formula	space group	theory	maximum e$_{31}$,f [C/m2]
Ge1 Li12 Na6 O15 Pb2	P1	ML-r²SCAN	0.46
As1 In1 P1 Sc1	R3m	ML-r²SCAN+rVV10 and r²SCAN	0.163
O2 Sr1 Zn1	Pna2$_{1}$	ML-r²SCAN	2.93
Cs1 Ga1 I2 O3 Zn2	R32	ML-r²SCAN	0.098
Mg1 O8 Ti4	P1	ML-r²SCAN+U and HSE06	1.34
As4 Ba3	Fdd2	ML-r²SCAN+rVV10 and r²SCAN	0.144
Br1 Cr1	F$\bar{4}$3m	ML-r²SCAN	0.132
Na2 O3 Sn1	Cmc2$_{1}$	ML-r²SCAN	0.93
Ca2 F5 Rb1	C2	ML-r²SCAN	0.228
Be2 C6 F7 K1	C222	ML-r²SCAN	0.111
Cs1 Cu1 S4	P2$_{1}$2$_{1}$2$_{1}$	ML-r²SCAN+rVV10 and r²SCAN	0.102
O8 Sn1 Ti3	P6$_{3}$mc	ML-r²SCAN+U and HSE06	1.11